Surrogate-model predictions

1. m-HfO2, O(Hf)-O(i) pair: estimated DFT-HSE06 binding energy of the complex for O(Hf)^{1+} + O(i)^{1+} -> (O(Hf)-O(i))^{2+} (energy released on pairing) 1.14 eV